Estimates, from a fitted model

Each compound, then its ML-estimated lattice constant c [Å]
EuGe2Fe2 (I4/mmm) = 11.51
PrGa4Fe3O12 (R32) = 10.51
RbBe4P3 (P4/mmm) = 9.44
Tm4Ge2S3O7 (I41/amd) = 9.31
KNa3La4O8 (R-3) = 14.97
GdAlPt (P-62m) = 4.254
DyMg2Si2 (P-3m1) = 5.83
Ta0.6477Nb0.1143B2 (P6/mmm) = 5.27
W0.83Mo0.17C (P-6m2) = 4.667
LaIrPb2O6 (P42/m) = 10.09
CeSiI0.94Br0.06 (P-3m1) = 11.78
PdTe0.66Bi0.34 (P63/mmc) = 8.31
Mn0.78Zn3.22 (P4/mmm) = 5.29
Ni5Pb3 (P63/mcm) = 6.47
ScCo3Ga2 (P6/mmm) = 3.860
AgCoCl1.9551I0.1029 (P63/mmc) = 11.28
Ca3Mn1.96Ni0.04O6 (R-3c) = 12.26
LaSnPd (P63mc) = 5.51
CsMnTeCl (P4/nmm) = 11.98
V2Si0.74S0.26Rb (P63/mmc) = 9.57
Sr2PtSi8 (P4/mmm) = 7.86
Cr2GaSi (P63/mmc) = 8.41
Ga2Co5P (I4/mcm) = 8.87
Ca(TiO)2 (I4/mmm) = 10.22
Ho10RuAl3 (P63/mmc) = 9.45
Fe1.02Te0.54S0.46 (P4/nmm) = 6.86
EuSn2Ag2 (I4/mmm) = 12.32
Y0.5Zr0.5 (P63/mmc) = 7.09
Cr0.58Mo0.42B2 (P6/mmm) = 3.917
Ba3Ga2P6H6S18 (R-3) = 12.66
MnSi0.46FeP0.54 (P-62m) = 4.367
Tl5InAs (P4/mmm) = 9.50